1. Pd2ZrYSe5 (space group P4/mmm, tetragonal): ML-r2SCAN+rVV10 formation enthalpy -1.1 eV/atom
2. Sc4TmDy3Te8 (space group P3m1, trigonal): ML-r2SCAN+rVV10 formation enthalpy -1.4 eV/atom
3. Sn3Zr2Sc3 (space group P63/mcm, hexagonal): ML-DFT-r2SCAN formation enthalpy -0.7 eV/atom
4. SnZr6Si2 (space group P-62m, hexagonal): ML-DFT-r2SCAN formation enthalpy -0.7 eV/atom
5. Ga12Ge6SN6O (space group R3m): ML-DFT-r2SCAN formation enthalpy -0.4 eV/atom
6. LaSeCl (space group P4/nmm, tetragonal): ML-HSE06+D3 formation enthalpy -2.6 eV/atom
7. IrReAl2Ca4O12 (space group Fm-3m, cubic): ML-DFT-r2SCAN formation enthalpy -2.7 eV/atom
8. AgZn5Mg4Sb12Te (space group P4/mmm, tetragonal): ML-DFT-r2SCAN formation enthalpy -0.1 eV/atom
9. CuV3Se6S2F20 (space group C2, monoclinic): ML-r2SCAN+U formation enthalpy -2.1 eV/atom
10. FeInAlO4 (space group P2/m): ML-DFT-HSE06 formation enthalpy -2.1 eV/atom
11. Sn4Zr7HfY4 (space group P4/mmm, tetragonal): ML-DFT-r2SCAN formation enthalpy -0.4 eV/atom
12. Be9Pd3La2 (space group C2/c, monoclinic): ML-DFT-r2SCAN formation enthalpy -0.3 eV/atom
13. Bi2Pd5Co (space group I4/mmm, tetragonal): ML-DFT-r2SCAN formation enthalpy -0.1 eV/atom
14. Nb7FP (space group P4/nmm, tetragonal): ML-r2SCAN+rVV10 formation enthalpy -0.7 eV/atom
15. Cu2Mg2CaSi2 (space group P-6, hexagonal): ML-DFT-r2SCAN formation enthalpy -0.3 eV/atom
16. TaNiPd6 (space group P4/mmm): ML-DFT-r2SCAN formation enthalpy -0.3 eV/atom